# ML estimates (not simulated directly)

ML-r2SCAN+rVV10 predicts that orthorhombic La$_7$Ge$_7$OsRuCl$_{24}$ (space group Cmmm, no. 65) has a CBM effective mass of 9.5 m₀.
ML-HSE06 gives the (10-1) facet of monoclinic Cu$_2$MoSO$_8$ (space group P2$_1$/m, no. 11) (from the bulk band edges) an ionization potential of 8.84 eV.
ML-r2SCAN gives hexagonal CaGeSeO$_6$ (space group P-6c2, no. 188) a shear modulus G of 66 GPa.
ML-r2SCAN gives a dilute Ru solute in hexagonal yttrium (space group P6/mmm, no. 191) a solution energy E$_{sol}$ (elemental solute reference) of 0.03 eV.
ML-r2SCAN predicts that monoclinic TlYP$_2$S$_6$ (space group P2$_1$, no. 4) has a CBM effective mass of 1.62 m₀.
ML-r2SCAN with HSE06 band edges gives GaN (000-1) contacted by α-FeSi$_2$ (remark: this method failed a lab check) an electron injection barrier of -0.17 eV.
an ML model of a dielectric-dependent hybrid with spin–orbit coupling predicts that the BiScO$_3$–Ba$_{0.5}$Pb$_{0.5}$Sn$_{0.25}$Ti$_{0.75}$O$_3$ heterointerface, pseudomorphic on BaZrO$_3$(001) (remark: this method failed a lab check) has a ΔE$_v$ (first layer relative to the second layer) of 0.20 eV.
ML-r2SCAN+rVV10 gives the (210) facet of monoclinic Co$_3$Ag$_2$Te$_3$Au (space group Pm, no. 6) an E$_{surf}$ of 0.64 J m⁻².